| compound | space group | theory | modulus of rigidity (G) [GPa] |
|---|---|---|---|
| CaTi6Mn5O18 | P1 | ML-r²SCAN+U | 71 |
| Pd4InTa3 | R3 | ML-r²SCAN | 47.8 |